{"formula": "Bi2ThTm2Te8", "sg": "P2_1/c, #14", "xc": "ML-r2SCAN+rVV10", "vibrational free energy (298 K) [meV/atom]": -71}